Machine-learning estimates, not calculations

{"compound": "ordered zinc-blende Si₀.₅Ge₀.₅", "system": "migration of the nickel interstitial, q=0", "method": "ML-DFT-r2SCAN", "migration barrier [eV]": 0.44}
{"compound": "corundum aluminum oxide", "system": "vacancy-assisted diffusion of substitutional potassium on aluminum sites, q=-5", "method": "surrogate DFT-HSE06", "migration barrier [eV]": 2.59}